Surrogate-model predictions.

1. PdP2O6(210) with a TaB2(10-11) overlayer: ML-r2SCAN+rVV10 with HSE06 band edges (remark: this method failed a lab check) barrier height ΦBn 2.49 eV
2. AlInAs2(100) [zincblende (110)] with a ScPd3(110) overlayer: ML-r2SCAN+rVV10 with HSE06 band edges (remark: this method failed a lab check) barrier height ΦBn 0.77 eV
3. Ca3AsN(100) with a Mo3Ga(110) overlayer: ML-r2SCAN+rVV10 with HSE06 band edges (remark: this method failed a lab check) barrier height ΦBn 0.62 eV
4. P6/mmm YSi2(11-20) on I4/mmm Ba2ZrS4(001): ML-r2SCAN+rVV10 with HSE06 band edges (remark: this method failed a lab check) barrier height ΦBn -0.54 eV
5. Cmcm ZrSi2(001) on Pca21 ZrO2(110): ML-r2SCAN+rVV10 with HSE06 band edges (remark: this method failed a lab check) barrier height ΦBn 1.38 eV
6. TlBiTe2(10-14) with an Au(111) overlayer: ML-r2SCAN+rVV10 with HSE06 band edges (remark: this method failed a lab check) barrier height ΦBn -0.29 eV
7. Fm-3m Pt(100) on Immm Na2PtO2(001): ML-r2SCAN+rVV10 with HSE06 band edges (remark: this method failed a lab check) barrier height ΦBn 2.38 eV
8. Ba3V2O8(0001) with a VB(111) overlayer: ML-r2SCAN+rVV10 with HSE06 band edges (remark: this method failed a lab check) barrier height ΦBn 1.03 eV
9. YNiSb(110) with a Ni2Si(100) overlayer: ML-r2SCAN+rVV10 with HSE06 band edges (remark: this method failed a lab check) barrier height ΦBn 0.25 eV
10. Ba3V2O8(0001) with a ZrGe2(010) overlayer: ML-r2SCAN+rVV10 with HSE06 band edges (remark: this method failed a lab check) barrier height ΦBn 0.57 eV
11. ZnO(10-10) with a BaAg5(10-10) overlayer: ML-r2SCAN+rVV10 with HSE06 band edges (remark: this method failed a lab check) barrier height ΦBn -0.06 eV
12. PbZrO3(001) with a Cu(110) overlayer: ML-r2SCAN+rVV10 with HSE06 band edges (remark: this method failed a lab check) barrier height ΦBn 0.82 eV